A fitted model's guesses for real and hypothetical materials (not calculations).

| formula | space group | system | functional | remark | result |
|---|---|---|---|---|---|
| Al0.0625Ga0.9375As/GaAs0.1875Sb0.8125 on GaAs(001) | - | - | ML-HSE06 + spin-orbit coupling | this method failed a lab check | electron barrier from the first layer into the second 0.16 eV |
| LiNbO3 (11−20) with a Ga (010) overlayer | - | - | ML-r2SCAN+rVV10 | this method failed a lab check | work of separation 0.76 J/m² |
| SnC | R-3 | (11-20) surface | ML-r²SCAN | - | work function 4.54 eV |
| Hf4OSn (010) surface | P2_1/c, #14 | - | ML-r2SCAN+rVV10 | - | work function 3.90 eV |
| Mg4Al4HgAs2Se8 | Aea2, #41 | - | ML-r²SCAN | - | electronic permittivity by r2SCAN 5.57 |
| amorphous Te-Ca-As (18 at.% Ca and 17 at.% As, balance Te) | - | - | ML-r2SCAN+rVV10 | a learned potential made the glass | formation energy -0.28 eV/atom |
| ordered Zn0.125Cd0.875Te | F-43m, #216 | - | ML-r²SCAN | - | electronic permittivity 7.60 |
| C8H15AlN4O8P2 | P-1, #2 | - | ML-r2SCAN+rVV10 | - | mean electron effective mass 11.7 electron masses |
| V2W2Mo5 (2-21) surface | P-1, #2 | - | ML-r²SCAN | - | surface energy 3.29 J/m² |
| InP (100) [F-43m]/Ge (100) [Fd-3m] interface, fit 3 | - | - | ML-r2SCAN+rVV10 with HSE06 band edges | - | valence offset (film less substrate) -0.98 eV |
| TaMoFe4 | F-43m, #216 | - | ML-r²SCAN | - | plasma frequency 3.32 eV |
| amorphous Te-Pb-O (cation ratio Te:Pb = 82:18) | - | - | ML-r2SCAN with HSE06's shift | a learned potential made the glass; this method failed a lab check | predicted Tauc gap 3.57 eV |
| GeBN2Cl | Pca2_1, #29 | - | ML-r²SCAN | - | electronic permittivity by r2SCAN 3.27 |
| AgCd2AlSe4 | P-42_1c, #114 | - | ML-DD-r2SCANH with spin-orbit coupling | - | predicted band gap 2.13 eV |
| ZrO2-terminated BaZrO3 (001) with a Sn (100) overlayer | - | - | ML-r2SCAN+rVV10 with HSE06 band edges | - | electron barrier 1.46 eV |
| AuSn/β-Ga2O3 (010) contact | - | - | ML-r2SCAN with HSE06 band edges | this method failed a lab check | electron barrier 0.83 eV |